Rough figures, taken from calculations and perturbed at random.

The short answer is that the approximate r²SCAN+rVV10 with HSE06 band edges valence band offset (film relative to the substrate) for the RbSmS2 (0001) (R-3m)/TaVO5 (010) (Pnma) heterojunction (remark: 4f levels left out) is 3.3 eV.
The valence band offset (film relative to the substrate) that approximate r²SCAN+rVV10 with HSE06 band edges assigns to the BaSrTi2O6 (100) (I4mm) [perovskite (110)]/La2Zr2O7 (110) (Fd-3m) heterojunction is about 0.6 eV.
For the valence band offset (film relative to the substrate) for the In2O3 (110) (Ia-3)/MgTiO3 (10-14) (R-3) heterojunction, the approximate r²SCAN+rVV10 with HSE06 band edges value is 0.7 eV.
With the approximate r²SCAN+rVV10 with HSE06 band edges functional, the valence band offset (film relative to the substrate) for the SrTiO3 (110) (Pm-3m)/P (010) (Cmce) heterojunction works out to about -3.4 eV.
The valence band offset (film relative to the substrate) for F-43m ZnTe(110) on P-4m2 AlGaAs2(001) [zincblende (100)], according to approximate r²SCAN+rVV10 with HSE06 band edges, is about -0.18 eV.
Our approximate r²SCAN+rVV10 with HSE06 band edges estimate of the valence band offset (film relative to the substrate) for the Cu2GeS3 (010) (Cc)/AlSb (110) (F-43m) heterojunction is -0.29 eV.
What does approximate r²SCAN+rVV10 with HSE06 band edges give for the valence band offset (film relative to the substrate) of the GaSe (0001) (P-6m2)/K3As (0001) (P63/mmc) heterojunction? -0.79 eV.
System: P-3m1 BaMg2P2(0001) on P-3m1 La2O3(0001); functional: approximate r²SCAN+rVV10 with HSE06 band edges; valence band offset (film relative to the substrate): about 2.08 eV.
